Learned estimates of DFT results for materials that may not exist

ML-r2SCAN meta-GGA run on melt-quenched amorphous ZnWGeGaOx (Zn:W:Ge:Ga = 48:21:17:14) (remark: a learned potential made the glass) finished: static dielectric constant = 11.2
ML-HSE06 hybrid DFT run on trigonal Fe1 Nb1 O6 Rb2 (P3̄m1) finished: estimated band gap = 2.77 eV